However they are worded, all statements below give machine-learned estimates of the named method's results, not calculations or measurements. Some random noise has been added.

Method: estimated r²SCAN; property: segregation energy (dopant energy at the best interface site minus that inside the semiconductor); structure: Nb at an interstitial site at an interface site in the Mo/Ge(001) stack (remark: an idealized interface); value: -2.4 eV.
The binding energy of the complex (isolated defects minus complex) for neutral defects that estimated HSE06 assigns to the calcium–molybdenum complex (Ca(Ce)–Mo(Ce)) in ceria (cerium dioxide) (#225) is 1.00 eV.
In the case of the Pt(001)/baddeleyite-structured HfO2(-111) stack with O at a dose of 1.4e15 cm^-2 between the layers (remark: this method failed a lab check: a work of adhesion's change between two substrates), the interfacial work of separation (both surfaces relaxed, impurity retained by the one that binds it more strongly) from estimated r2SCAN+rVV10 is 0.41 J m-2.
Estimated r²SCAN | the Cl interstitial at the Ni3Ge (Cu3Au type)/Ge(001) interface (remark: an idealized interface) | segregation energy (best interface site versus semiconductor bulk, negative values favour pile-up) | about -2.5 eV
The estimated HSE06 data give the binding energy (positive if they attract) (between neutral defects) for the Hf-Bi pair (Hf_i–Bi_Ge) in α-Ge as about 0.4 eV.
Estimated r²SCAN predicts the segregation energy (minimum dopant energy over interface sites minus its energy within the semiconductor) for one O atom in an interstitial position at an interface site in the Hf5Ga3/Si(001) stack (remark: an idealized interface) to be about -1.4 eV.
As for Se on O's site next to Ta on Hf's site in monoclinic HfO2 (P21/c), the binding energy (positive if they attract) (between neutral defects) with estimated HSE06 comes out at -0.1 eV.
The table lists the estimated HSE06 total binding energy (energy released on assembling the neutral cluster from isolated neutral defects) for the dopant-decorated vacancy AsZn2V in diamond cubic Si (Fd-3m) as 5.0 eV.
Our estimated r²SCAN estimate of the segregation energy (minimum dopant energy over interface sites minus its energy within the semiconductor) for a substitutional Se atom at the boundary between Si(111) and a film of TaB2 (remark: an idealized interface) is -2.10 eV.
